| formula | space group | case | functional | remark | result |
|---|---|---|---|---|---|
| BaZrO3 | Pnma | Mg on Ba's site, in the growth that favours it most | ML-r²SCAN+rVV10 with HSE06 band edges | further charges may be stable | formation energy with Fermi level in mid gap 1.64 eV |
| AlN | P63mc | Mg on Al's site | an ML model of the study of a defect (r²SCAN, against HSE06's band edges, with one trapped carrier's self-interaction removed) | further charges may be stable | defect's formation energy in mid-gap, under the growth that favours it 0.46 eV |
| Ag3 P1 S4 | P4̄3n | vacancy on the sulfur sublattice (V_S), in the growth regime where the defect forms most readily | ML-r²SCAN with HSE06 band edges | further charges may be stable | formation energy with Fermi level in mid gap 1.02 eV |
| ordered Mg₀.₅Cd₀.₅Se | P4̄m2 | substitutional nitrogen impurity at the selenium site (N_Se) | an ML model of the study of a defect (r²SCAN+rVV10, against HSE06's band edges, with one trapped carrier's self-interaction removed) | further charges may be stable | defect's formation energy in mid-gap, under the growth that favours it 2.43 eV |
| Mg4B6O13 | I-43m | La on Mg's site, in the growth that favours it most | ML-r²SCAN with HSE06 band edges | further charges may be stable | formation energy with Fermi level in mid gap 1.59 eV |
| Hg2 Mg1 Se3 | Imm2 | substitutional platinum impurity at the magnesium site (Pt_Mg), in the growth regime where the defect forms most readily | ML-r²SCAN+rVV10 with HSE06 band edges | further charges may be stable | formation energy with Fermi level in mid gap 1.47 eV |
| Ag1 Br6 Cs1 In1 | C2 | vacancy on the indium sublattice (V_In), in the growth regime where the defect forms most readily | ML-r²SCAN+rVV10 with HSE06 band edges | further charges may be stable | formation energy with Fermi level in mid gap 2.06 eV |
| Cu2 Mg1 Se3 Si1 Te1 | Cm | substitutional fluorine impurity at the copper site (F_Cu), in the growth regime where the defect forms most readily | ML-r²SCAN with HSE06 band edges | further charges may be stable | formation energy with Fermi level in mid gap 1.63 eV |
| As2 S2 Te1 | P2₁/c | hydrogen in an interstitial position (Hᵢ) | an ML model of the study of a defect (r²SCAN+rVV10, against HSE06's band edges) | further charges may be stable | defect's formation energy in mid-gap, under the growth that favours it 1.23 eV |
| ScSe2 | C2/m | interstitial C | an ML model of the study of a defect (r²SCAN, against HSE06's band edges) | further charges may be stable | defect's formation energy in mid-gap, under the growth that favours it 3.46 eV |
| Cd2 Ge1 S4 | Fd3̄m | substitutional indium impurity at the cadmium site (In_Cd), in the growth regime where the defect forms most readily | ML-r²SCAN+rVV10 with HSE06 band edges | further charges may be stable | formation energy with Fermi level in mid gap -0.51 eV |
| Bi1 La1 O6 Ra2 | R3̄ | oxygen self-interstitial (Oᵢ), in the growth regime where the defect forms most readily | ML-r²SCAN with HSE06 band edges | further charges may be stable | formation energy with Fermi level in mid gap 1.78 eV |
| As2 Mg2 Sr1 | P3̄m1 | substitutional sulfur impurity at the arsenic site (S_As), in the growth regime where the defect forms most readily | ML-r²SCAN+rVV10 with HSE06 band edges | further charges may be stable | formation energy with Fermi level in mid gap 0.20 eV |
| Ca3 Nb1 O33 P7 Sc7 | Pbcn | fluorine in an interstitial position (Fᵢ) | an ML model of the study of a defect (r²SCAN, against HSE06's band edges) | further charges may be stable | defect's formation energy in mid-gap, under the growth that favours it 0.79 eV |
| Mg4Te3Se | P-43m | interstitial Te, in the growth that favours it most | ML-r²SCAN+rVV10 with HSE06 band edges | further charges may be stable | formation energy with Fermi level in mid gap 1.70 eV |
| Hg1 Rh2 Se4 | Fd3̄m | mercury on the selenium site (Hg_Se), in the growth regime where the defect forms most readily | ML-r²SCAN with HSE06 band edges | further charges may be stable | formation energy with Fermi level in mid gap 1.33 eV |